| formula | symmetry | system | theory | remark | result |
|---|---|---|---|---|---|
| ZrRhAl | Cmcm | - | ML-r2SCAN | - | predicted energy band gap 0.00 eV |
| Mn1 Sb4 Se8 Zn1 | Cmc21, No. 36 | - | ML-r2SCAN+U and HSE06 | - | electronic contribution to the dielectric constant 12.1 |
| Cd6 O8 Ta1 | Fm-3m, No. 225 | - | ML-r2SCAN | - | compression modulus 125 GPa |
| Ga2AsP(110) with a RuAl overlayer | - | - | ML-r2SCAN | - | interface energy E_int 0.93 J/m² |
| non-crystalline Si0.53Ca0.23Zn0.16P0.08O1.65 | - | - | ML-r2SCAN+rVV10 | a learned potential made the glass | density 2.91 g cm⁻³ |
| La3FeAlSe7 | P63 | Se migration by the vacancy mechanism, charge: -2, path: the easiest | ML-r2SCAN on a learned potential's paths | - | diffusion energy barrier 0.81 eV |
| Dy1 K5 O4 | Cm, No. 8 | - | ML-r2SCAN | 4f levels left out | predicted energy band gap 2.33 eV |
| non-crystalline Ge0.47Te0.34Se0.05S0.14 | - | - | ML-r2SCAN+rVV10 | a learned potential made the glass | formation energy per atom -0.01 eV atom⁻¹ |
| NaCl-type GdSb(100)/cubic CoO(100) stack | - | - | ML-r2SCAN+rVV10 with HSE06 band edges | this method failed a lab check; 4f levels left out | n-type SBH 1.95 eV |
| SrCa2O3 | P-3m1 | - | ML-r2SCAN | - | average lattice thermal conductivity κL at 300 K without isotope scattering (Boltzmann transport equation, r2SCAN) 9.5 W m-1 K-1 |
| C13 O2 Sr2(10-10) | P321, No. 150 | - | ML-r2SCAN | - | γ_surf 1.51 J/m² |
| rhombohedral CuInO2(11-20)/tetragonal CuBSe2(101) | - | - | ML-r2SCAN+rVV10 with HSE06 band edges | - | ΔEv (CuInO2 relative to CuBSe2) -0.67 eV |
| Ba4 Na2 O5 | R-3m, No. 166 | vacant Na site, at the defect's most favorable μ limit | ML-r2SCAN with HSE06 band edges | further charges may be stable | defect formation energy with EF halfway between the VBM and CBM -0.19 eV |
| cubic SrO(100)/cubic Rb2SnCl6(110) | - | - | ML-r2SCAN+rVV10 with HSE06 band edges | - | ΔEv (SrO relative to Rb2SnCl6) 2.75 eV |
| Cr3GeN | Cmcm | - | ML-r2SCAN | - | ωp 2.13 eV |
| Si3Se5 | P-3m1 | - | ML-PBEsol | - | formation energy per atom -0.29 eV atom⁻¹ |